Surrogate-model predictions

Task: estimate the surrogate HSE06 result for Ta on Hf's site next to W on Hf's site in monoclinic HfO2.
Answer: fixed-charge binding energy (q = -3) 0.18 eV

Task: estimate the surrogate HSE06 result for Na on Al's site next to a vacancy of Al in α-Al2O3.
Answer: binding energy with pair and constituents neutral 2.16 eV